iron tetraphosphide (FeP₄) (space group No. 14), carbon incorporated on the phosphorus sublattice
functional: ML-r²SCAN with HSE06 band edges
remark: further charges may be stable
(0/1−) CTL above the VBM: 0.80 eV